Machine-learning estimates, not calculations

cubic ZrO2(110)/tetragonal PtS(101) interface
functional: ML-r2SCAN+rVV10
work of separation (WoS): 0.74 J/m^2

cubic LaPt2(111)/orthorhombic CaTi2O4(001) interface
functional: ML-r2SCAN+rVV10
work of separation (WoS): 2.41 J/m^2

Ca(111)/O-terminated PdCoO2(0001) interface
functional: ML-r2SCAN+rVV10
remark: this method has passed no lab check, and failed one on pairs that react
interfacial cleavage energy: 5.27 J/m^2

orthorhombic NbB(010)/orthorhombic ZnSb(010) interface
functional: ML-r2SCAN+rVV10
remark: this method failed a lab check: work of separation
work of separation (WoS): 2.69 J/m^2